At the ML-DFT-HSE06 level, a B-site vacancy (V<sub>B</sub>) in Ca<sub>7</sub>HfB<sub>4</sub>Rh<sub>2</sub>O<sub>18</sub> in P2<sub>1</sub>, monoclinic (remark: further charges may be stable) shows an E(-/0) - E<sub>VBM</sub> of 1.4 eV.

At the ML-DFT-r2SCAN level, LiBaSrMg2AlN4 in P21/m shows a clamped-ion permittivity ε<sub>∞</sub> computed with the r2SCAN functional of 5.5.